Properties predicted by machine learning for materials that may not exist (not simulated directly):

1. 1L GaS/Mg(0001) interface: ML-r2SCAN+rVV10 with HSE06 band edges (remark: this method failed a lab check) electron barrier 0.44 eV
2. 1L Bi2Te3/NiAl(110) interface: ML-r2SCAN+rVV10 with HSE06 band edges (remark: this method failed a lab check) electron barrier -0.73 eV
3. 1L PtTe2/Co(0001) interface: ML-r2SCAN+rVV10 with HSE06 band edges (remark: this method failed a lab check) electron barrier 0.92 eV
4. monolayer InSe on 1T-TaSe2: ML-r2SCAN+rVV10 with HSE06 band edges (remark: this method failed a lab check) electron barrier 0.84 eV
5. 1L SnSe/Cr(100) interface: ML-r2SCAN+rVV10 with HSE06 band edges (remark: this method failed a lab check) electron barrier 0.64 eV
6. 1L GaS/TiSe2 interface: ML-r2SCAN+rVV10 with HSE06 band edges (remark: this method failed a lab check) electron barrier 1.86 eV
7. 1L PtS2/TiSe2 interface: ML-r2SCAN+rVV10 with HSE06 band edges (remark: this method failed a lab check) electron barrier 1.18 eV
8. 1L GeS/Ag(110) interface: ML-r2SCAN+rVV10 with HSE06 band edges (remark: this method failed a lab check) electron barrier 0.79 eV
9. 1L BiOI/Ni(100) interface: ML-r2SCAN+rVV10 with HSE06 band edges (remark: this method failed a lab check) electron barrier -0.52 eV
10. 1L WSSe (Se side down)/Al(110) interface: ML-r2SCAN+rVV10 with HSE06 band edges (remark: this method failed a lab check) electron barrier 0.69 eV
11. 1L Sb2Te3/Td-WTe2 interface: ML-r2SCAN+rVV10 with HSE06 band edges (remark: this method failed a lab check) electron barrier 0.29 eV
12. 1L ZrSe2/Ti(0001) interface: ML-r2SCAN+rVV10 with HSE06 band edges (remark: this method failed a lab check) electron barrier 0.43 eV
13. 1L WSe2/TiSe2 interface: ML-r2SCAN+rVV10 with HSE06 band edges (remark: this method failed a lab check) electron barrier 1.80 eV
14. 1L α-In2Se3 (tetrahedral In down)/Td-WTe2 interface: ML-r2SCAN+rVV10 with HSE06 band edges (remark: this method failed a lab check) electron barrier 0.74 eV
15. 1L PbI2/NbS2 interface: ML-r2SCAN+rVV10 with HSE06 band edges (remark: this method failed a lab check) electron barrier 1.93 eV
16. 1L SnSe/As(01-12) interface: ML-r2SCAN+rVV10 with HSE06 band edges (remark: this method failed a lab check) electron barrier 1.02 eV